Surrogate-model predictions

Compound; Method; Remark; Work of separation [J/m²]
Ni (111) deposited on Nb₂O₅ (110) (B-type pentoxide type); ML-r2SCAN+rVV10; this method failed a lab check: a work of adhesion's change between two substrates; 1.3
HfB₂ (101̄1) (P6/mmm) grown on GaN (101̄0) (P6₃mc); ML-r2SCAN+rVV10; this method failed a lab check: work of separation; 2.3
Pm-3n V3Sb(111) on Pmn21 WTe2(001); ML-r2SCAN+rVV10; -; 1.8
Mo₂N (101) (I4₁/amd) grown on Au (100) (Fm3̄m); ML-r2SCAN+rVV10; -; 3.8
YPt₂ (110) (Fd3̄m) grown on Cs₂TeCl₆ (110) (Fm3̄m); ML-r2SCAN+rVV10; this method failed a lab check: work of separation; 1.4
Ti₂O₃ (0001) (R3̄c) grown on W (111) (Im3̄m); ML-r2SCAN+rVV10; -; 2.8
LaZn₅ (101̄0) (P6/mmm) grown on Cd (0001) (P6₃/mmc); ML-r2SCAN+rVV10; -; 1.6
FeAl₃Si₂ (001) (Pbcn) grown on Ag₂F (011̄1) (P3̄m1); ML-r2SCAN+rVV10; -; 2.6
AlB₂ (101̄1) (P6/mmm) grown on CaZrO₃ (001) (Pnma); ML-r2SCAN+rVV10; this method failed a lab check: work of separation; 1.4
Pd₄S (100) (P4̄2₁c) grown on MnPd (101) (P4/mmm); ML-r2SCAN+rVV10; -; 3.3
Ta (110) (Im3̄m) grown on ScNi₂ (111) (Fd3̄m); ML-r2SCAN+rVV10; -; 4.9
Ba (110) deposited on LaGaO₃ (010) (orthorhombic perovskite type); ML-r2SCAN+rVV10; this method failed a lab check: a work of adhesion's change between two substrates; 2.9